The following values are all machine-learning estimates of the named functional's results, rather than calculations or measurements. Some random noise has been added.

For F at an interstitial site at an interface site in the ZrGe/Ge(110) stack (remark: an idealized interface), we find the ML-predicted r²SCAN segregation energy (minimum dopant energy over interface sites minus its energy within the semiconductor) to be -1.58 eV.
The value we adopt for the ML-predicted r²SCAN segregation energy (best interface site versus semiconductor bulk, negative values favour pile-up) of Sb on a host lattice site at the interface of Yb on Ge(110) (remark: an idealized interface) is -1.5 eV.
The entry for an extra Ni atom between lattice sites in the interfacial region of WSi$_2$ (MoSi2 type)/Si(100) (remark: an idealized interface) records the ML-predicted r²SCAN interfacial segregation energy (energy at the preferred interface site, taking the semiconductor interior as zero) as -1.6 eV.
The ML-predicted r²SCAN prediction for the bulk-to-interface transfer energy (dopant energy at the best interface site minus that in the semiconductor) of the Mn_i defect at the Si(111) face beneath a layer of Zr$_2$Si (remark: an idealized interface) is -1.7 eV.
Estimated segregation energy (dopant energy at the best interface site minus that inside the semiconductor) for a single N interstitial placed at the Re-on-SiGe(110) interface (remark: an idealized interface) (ML-predicted r²SCAN): -2.0 eV.
Modelling the Lu$_5$Si$_3$/Ge(100) interface with one N atom in an interstitial position (remark: an idealized interface) with ML-predicted r²SCAN, one finds that the interfacial segregation energy is -3.2 eV.
Within the ML-predicted r²SCAN approximation, the interfacial segregation energy for Ge on a host lattice site at the TaRu/Si(111) interface (remark: an idealized interface) takes the value about -0.24 eV.
